Surrogate-model predictions

ML-r2SCAN+rVV10 gives ZrSi2(001) [Cmcm]/ThN(111) [Fm-3m] an ideal work of separation of 2.7 J/m^2.
ML-r2SCAN+rVV10 gives PdCu3(100) [Pm-3m]/Pd4Se(110) [P-42_1c] an ideal work of separation of 3.4 J/m^2.
ML-r2SCAN+rVV10 gives Cu(111) [Fm-3m]/Ge2ON2(110) [Cmc2_1] (remark: this method failed a lab check: work of separation) an ideal work of separation of 1.8 J/m^2.
ML-r2SCAN+rVV10 gives Ni3B(010) [Pnma]/Ti6O(0001) [P-31c] an ideal work of separation of 5.7 J/m^2.
ML-r2SCAN+rVV10 gives LaSn3(100) [Pm-3m]/ZrN(100) [Fm-3m] an ideal work of separation of 2.1 J/m^2.
ML-r2SCAN+rVV10 gives LaCuO3(01-12) [R-3c]/TbTe(100) [Fm-3m] an ideal work of separation of 4.1 J/m^2.
ML-r2SCAN+rVV10 predicts that Cr(100) [Im-3m]/GaSb(110) [F-43m] (remark: this method failed a lab check: work of separation) has an ideal work of separation of 1.9 J/m^2.
ML-r2SCAN+rVV10 gives NaO(10-10) [P-62m]/CsN3(112) [I4/mcm] an ideal work of separation of 0.9 J/m^2.